Estimated by a model fitted to DFT

ML-predicted r²SCAN+rVV10 gives Na2S (110)/CaF2 (110) a work of separation of 0.6 J/m².